Estimates for ideal, clean interfaces

{"formula": "film of Cmcm ZrSi2 (021) on P6/mmm ThNi2 (0001)", "xc": "ML-estimated r2SCAN+rVV10", "interfacial work of separation [J/m2]": 4.3}
{"formula": "film of Fm-3m NaBr (110) on I4/mmm Pr2O2Te (103)", "xc": "ML-estimated r2SCAN+rVV10", "interfacial work of separation [J/m2]": 0.5}
{"formula": "film of Fm-3m Pb (111) on Fd-3m TiW (100) [bcc (100)]", "xc": "ML-estimated r2SCAN+rVV10", "interfacial work of separation [J/m2]": 2.5}
{"formula": "film of Fm-3m LaS (100) on Ibam Na3AgO2 (110)", "xc": "ML-estimated r2SCAN+rVV10", "remark": "this method failed a lab check: work of separation", "interfacial work of separation [J/m2]": 1.3}
{"formula": "film of P-6m2 MoC (10-10) on Pm-3m NbRh3 (110)", "xc": "ML-estimated r2SCAN+rVV10", "interfacial work of separation [J/m2]": 5}
{"formula": "film of I41/amd Mo2N (001) on Cmce Bi2TeO6 (010)", "xc": "ML-estimated r2SCAN+rVV10", "remark": "this method failed a lab check: work of separation", "interfacial work of separation [J/m2]": 2.6}
{"formula": "film of P4/mmm Ba2Nb5O9 (001) on P63/mmc C (0001)", "xc": "ML-estimated r2SCAN+rVV10", "interfacial work of separation [J/m2]": 1}
{"formula": "film of Cmcm VB (001) on Pnma Nb2C (100)", "xc": "ML-estimated r2SCAN+rVV10", "interfacial work of separation [J/m2]": 3.9}
{"formula": "P63/mcm Ta5N6(0001) on F-43m CdTe(110)", "xc": "ML-estimated r2SCAN+rVV10", "remark": "this method failed a lab check: work of separation", "interfacial work of separation [J/m2]": 1.5}
{"formula": "film of P21/c Pd7Se2 (001) on Im-3m K (110)", "xc": "ML-estimated r2SCAN+rVV10", "interfacial work of separation [J/m2]": 1.5}
{"formula": "film of C2/m TaSb2 (10-1) on Pmn21 Cu2CdSiS4 (010)", "xc": "ML-estimated r2SCAN+rVV10", "remark": "this method failed a lab check: work of separation", "interfacial work of separation [J/m2]": 0.4}
{"formula": "film of Fm-3m LaMg3 (110) on Fm-3m CoSi2 (110)", "xc": "ML-estimated r2SCAN+rVV10", "interfacial work of separation [J/m2]": 3.1}
{"formula": "film of Fm-3m YH2 (111) on P-3m1 Sc2C (0001)", "xc": "ML-estimated r2SCAN+rVV10", "interfacial work of separation [J/m2]": 1.6}
{"formula": "film of I41md NbP (103) on R-3 Pd20Te7 (11-20)", "xc": "ML-estimated r2SCAN+rVV10", "interfacial work of separation [J/m2]": 2.5}
{"formula": "film of P213 CoSi (110) on Im-3m Fe (110)", "xc": "ML-estimated r2SCAN+rVV10", "interfacial work of separation [J/m2]": 3.9}
{"formula": "R-3 CaPdF6(01-12) on R-3m SrCN2(01-12)", "xc": "ML-estimated r2SCAN+rVV10", "interfacial work of separation [J/m2]": 0.8}